Machine-learning estimates, not calculations

compound & symmetry & case & method & result \\
\hline
cassiterite (tin dioxide) & - & Zn$_\text{Sn}$-F$_\text{i}$ & ML-HSE06 & complex binding energy for neutral pair from neutral constituents (> 0 is attractive) 0.91 eV \\
wurtzite AlN & P63mc & Sc on Al's site next to interstitial C & ML-estimated HSE06 & complex binding energy for Sc$_\text{Al}^{0}$ + C$_\text{i}^{4+}$ -> (Sc$_\text{Al}$–C$_\text{i}$)$^{4+}$ (> 0 is attractive) 0.17 eV \\
ceria (CeO$_{2}$) & - & F$_\text{O}$-Cu$_\text{i}$ & ML-predicted HSE06 & complex binding energy for F$_\text{O}^{1+}$ + Cu$_\text{i}^{1+}$ -> (F$_\text{O}$–Cu$_\text{i}$)$^{2+}$ (> 0 is attractive) 0.09 eV \\
diamond-cubic Ge & Fd-3m & C on Ge's site next to Sb on Ge's site & ML-HSE06 & complex binding energy for C$_\text{Ge}^{0}$ + Sb$_\text{Ge}^{1+}$ + 2 e⁻ -> (C$_\text{Ge}$–Sb$_\text{Ge}$)$^{1-}$ (> 0 is attractive) 0.13 eV \\
zinc-blende InP & F-43m & Ga on P's site next to S on P's site & ML-predicted HSE06 & complex binding energy for neutral pair from neutral constituents (> 0 is attractive) 0.93 eV \\
zinc oxide & - & Mn$_\text{Zn}$-N$_\text{O}$ & estimated HSE06 & complex binding energy for Mn$_\text{Zn}^{1+}$ + N$_\text{O}^{1+}$ -> (Mn$_\text{Zn}$–N$_\text{O}$)$^{2+}$ (> 0 is attractive) 1.07 eV \\
IGZO & P2/m & pair made of a lanthanum substitutional on zinc and vanadium in an interstitial position, ordered alloy structure & ML-HSE06 & complex binding energy for La$_\text{Zn}^{1+}$ + vanadium$_\text{i}^{1+}$ -> (La$_\text{Zn}$–vanadium$_\text{i}$)$^{2+}$ (> 0 is attractive) -0.19 eV \\
cubic yttrium oxide & - & Ag$_\text{Y}$-Se$_\text{O}$ & surrogate HSE06 & complex binding energy for Ag$_\text{Y}^{0}$ + Se$_\text{O}^{2+}$ -> (Ag$_\text{Y}$–Se$_\text{O}$)$^{2+}$ (> 0 is attractive) 2.71 eV \\
h-boron nitride & - & In$_\text{B}$-Y$_\text{B}$ & estimated HSE06 & complex binding energy for In$_\text{B}^{1-}$ + Y$_\text{B}^{0}$ -> (In$_\text{B}$–Y$_\text{B}$)$^{1-}$ (> 0 is attractive) 0.71 eV \\
Cu2O & Pn-3m & Ag on Cu's site next to P on O's site & ML-predicted HSE06 & complex binding energy for Ag$_\text{Cu}^{0}$ + P$_\text{O}^{0}$ -> (Ag$_\text{Cu}$–P$_\text{O}$)$^{0}$ (> 0 is attractive) 0.48 eV \\
zinc-blende GaAs & F-43m & In on Ga's site next to Nb on Ga's site & surrogate HSE06 & complex binding energy for E$_{F}$ at the VBM (> 0 is attractive) 0 eV \\
β-Ga2O3 & C2/m & Mo on Ga's site next to interstitial O & ML-predicted HSE06 & complex binding energy for Mo$_\text{Ga}^{1+}$ + O$_\text{i}^{0}$ -> (Mo$_\text{Ga}$–O$_\text{i}$)$^{1+}$ (> 0 is attractive) 0.98 eV \\
4H-silicon carbide & P6$_{3}$mc & Ti$_\text{Si}$-Mn$_\text{i}$ & surrogate HSE06 & complex binding energy for Ti$_\text{Si}^{1-}$ + Mn$_\text{i}^{0}$ -> (Ti$_\text{Si}$–Mn$_\text{i}$)$^{1-}$ (> 0 is attractive) 1.16 eV \\
2H-WSe2 & P63/mmc & Mg on W's site next to Ti on W's site & ML-predicted HSE06 & complex binding energy for neutral pair from neutral constituents (> 0 is attractive) 0.66 eV \\
hexagonal lanthanum oxide & - & C$_\text{La}$-Na$_\text{La}$ & ML-predicted HSE06 & complex binding energy for C$_\text{La}^{3+}$ + Na$_\text{La}^{0}$ -> (C$_\text{La}$–Na$_\text{La}$)$^{3+}$ (> 0 is attractive) 0.89 eV \\
c-indium oxide & - & S$_\text{O}$-Sc$_\text{In}$ & ML-estimated HSE06 & complex binding energy for S$_\text{O}^{4+}$ + Sc$_\text{In}^{0}$ -> (S$_\text{O}$–Sc$_\text{In}$)$^{4+}$ (> 0 is attractive) 0.49 eV \\
monoclinic HfO2 & P21/c & Cu on Hf's site next to Y on Hf's site & estimated HSE06 & complex binding energy for Cu$_\text{Hf}^{1+}$ + Y$_\text{Hf}^{1-}$ -> (Cu$_\text{Hf}$–Y$_\text{Hf}$)$^{0}$ (> 0 is attractive) 1.03 eV \\
HZO & Pc & In$_\text{Zr}$-Mg$_\text{Zr}$, ordered alloy structure & ML-estimated HSE06 & complex binding energy for In$_\text{Zr}^{1-}$ + Mg$_\text{Zr}^{2-}$ -> (In$_\text{Zr}$–Mg$_\text{Zr}$)$^{3-}$ (> 0 is attractive) -0.22 eV \\
low quartz (silica) & - & F$_\text{i}$-K$_\text{i}$ & ML-predicted HSE06 & complex binding energy for F$_\text{i}^{1-}$ + K$_\text{i}^{1-}$ -> (F$_\text{i}$–K$_\text{i}$)$^{2-}$ (> 0 is attractive) -0.13 eV \\
HfSiO4 & I41/amd & La on Hf's site next to Sn on Si's site & estimated HSE06 & complex binding energy for La$_\text{Hf}^{1-}$ + Sn$_\text{Si}^{0}$ -> (La$_\text{Hf}$–Sn$_\text{Si}$)$^{1-}$ (> 0 is attractive) -0.04 eV \\
bromellite (beryllium oxide) & - & C$_\text{O}$-Sc$_\text{Be}$ & ML-estimated HSE06 & complex binding energy for C$_\text{O}^{1-}$ + Sc$_\text{Be}^{1+}$ -> (C$_\text{O}$–Sc$_\text{Be}$)$^{0}$ (> 0 is attractive) 1.88 eV \\
β-Si3N4 & P63/m & Sr on Si's site next to interstitial Fe & surrogate HSE06 & complex binding energy for E$_{F}$ at the CBM (> 0 is attractive) -0.28 eV \\
gallium nitride & - & La$_\text{Ga}$-Li$_\text{Ga}$ & ML-estimated HSE06 & complex binding energy for La$_\text{Ga}^{0}$ + Li$_\text{Ga}^{0}$ -> (La$_\text{Ga}$–Li$_\text{Ga}$)$^{0}$ (> 0 is attractive) 0.93 eV \\
cubic boron arsenide & F$\bar{4}$3m & K$_\text{i}$-Mn$_\text{i}$ & ML-HSE06 & complex binding energy for K$_\text{i}^{1+}$ + Mn$_\text{i}^{0}$ -> (K$_\text{i}$–Mn$_\text{i}$)$^{1+}$ (> 0 is attractive) 0.3 eV \\
silicon & - & Pd$_\text{Si}$-S$_\text{Si}$ & surrogate HSE06 & complex binding energy for neutral pair from neutral constituents (> 0 is attractive) 1.77 eV \\
monoclinic ZrO2 & P21/c & Al on Zr's site next to P on Zr's site & ML-predicted HSE06 & complex binding energy for Al$_\text{Zr}^{1-}$ + P$_\text{Zr}^{3-}$ -> (Al$_\text{Zr}$–P$_\text{Zr}$)$^{4-}$ (> 0 is attractive) 0 eV \\
alpha-Al2O3 & R-3c & Ga on Al's site next to Sn on Al's site & ML-HSE06 & complex binding energy for Ga$_\text{Al}^{0}$ + Sn$_\text{Al}^{1+}$ -> (Ga$_\text{Al}$–Sn$_\text{Al}$)$^{1+}$ (> 0 is attractive) 0.03 eV \\
2H-MoS2 & P63/mmc & La on Mo's site next to W on Mo's site & ML-predicted HSE06 & complex binding energy for La$_\text{Mo}^{1+}$ + W$_\text{Mo}^{0}$ -> (La$_\text{Mo}$–W$_\text{Mo}$)$^{1+}$ (> 0 is attractive) 0.07 eV \\
α-quartz germanium dioxide & - & C$_\text{O}$-H$_\text{i}$ & ML-estimated HSE06 & complex binding energy for C$_\text{O}^{2-}$ + H$_\text{i}^{1+}$ -> (C$_\text{O}$–H$_\text{i}$)$^{1-}$ (> 0 is attractive) 3.74 eV \\
zinc-blende SiGe & F-43m & interstitial H next to interstitial Ni, an ordered alloy & ML-estimated HSE06 & complex binding energy for H$_\text{i}^{1-}$ + Ni$_\text{i}^{0}$ -> (H$_\text{i}$–Ni$_\text{i}$)$^{1-}$ (> 0 is attractive) 0.46 eV \\
rhombohedral perovskite lanthanum aluminate & - & Hf$_\text{La}$-Mn$_\text{i}$ & ML-HSE06 & complex binding energy for Hf$_\text{La}^{1+}$ + Mn$_\text{i}^{0}$ -> (Hf$_\text{La}$–Mn$_\text{i}$)$^{1+}$ (> 0 is attractive) 0.59 eV \\
carbon & Fd$\bar{3}$m & Br$_\text{C}$-O$_\text{C}$ & ML-predicted HSE06 & complex binding energy for neutral pair from neutral constituents (> 0 is attractive) 5.53 eV \\